Estimates from a network trained on simulations (not calculations):

Calculations on amorphous As80Al20 oxynitride with 26% N with an ML model of a learned potential yield a mass per unit volume of 3.8 g/cm³. Calculations on strontium hafnium sulfide (space group R3c) (300 K) with ML-r2SCAN+rVV10 yield an isotopically pure lattice thermal conductivity of 2.3 W/m-K. With ML-r²SCAN, we obtain for BaCuNbS13Sm6 (space group P-1) a mh of 2.5 m_e. Calculations on InMg3N2P4SbSi (1 1 -1) (space group P1) with ML-r²SCAN yield a surface energy of 0.9 J/m^2. With ML-r²SCAN, we obtain for the (102) surface of AgCd2GaSe4 (space group I-42m) an ionisation energy of 5.8 eV. Calculations on the In(101)/AgInO2(01-12) interface with ML-r2SCAN+rVV10 with HSE06 band edges (remark: this method failed a lab check) yield a Schottky barrier Φn of -0.1 eV. With ML-r2SCAN+rVV10, we obtain for amorphous AlSiHfOx (Al:Si:Hf = 49:31:20) (remark: a learned potential made the glass) a density (d) of 4.3 g/cm³. With ML-HSE06, we obtain for HfLu2S5 (1 1 0) (space group C2/m) (from the bulk band edges) an ionisation energy of 6.5 eV. With an ML model of a dielectric-dependent hybrid + SOC, we obtain for the interface of NaSbO3 with SrxCa1−xHfO3 (x = 0.5), pseudomorphic on Sr0.5Pb0.5TiO3(001) (remark: this method failed a lab check) a valence-band offset (NaSbO3 minus Sr0.5Ca0.5HfO3) of -0.4 eV. Calculations on Ga3Nb12O36Sb (space group Cm) (300 K) with ML-r²SCAN yield an isotopically pure lattice thermal conductivity of 2.4 W/m-K. Calculations on Ag4O4SeTe (space group P2_13) with ML-DD-r2SCANH with spin-orbit coupling yield a predicted E_gap of 1.7 eV. Calculations on CoPdRhV (space group F-43m) with ML-r²SCAN yield a predicted E_gap of 0.0 eV. With ML-r²SCAN, we obtain for NiSnSr (space group Pnma) a predicted E_gap of 0.0 eV. With ML-r2SCAN with HSE06 band edges, we obtain for Ge(001) contacted by TaNi2Ga (remark: this method failed a lab check) a Schottky barrier Φn of 0.5 eV. With ML-HSE06 + SOC, we obtain for the interface of CdxMg1−xSe (x = 0.6875) with CdSe1−xTex (x = 0.3125), pseudomorphic on GaSb(110) (remark: this method failed a lab check) a valence-band offset (Cd0.6875Mg0.3125Se minus CdSe0.6875Te0.3125) of -0.7 eV. Calculations on the H_i defect in HZO (space group P-4m2) with an ML model of the study of a defect (r2SCAN, against HSE06's band edges, with one trapped carrier's self-interaction removed) (remark: further charges may be stable) yield an E_form (mid-gap Fermi level, growth conditions favoring the defect) of 1.2 eV.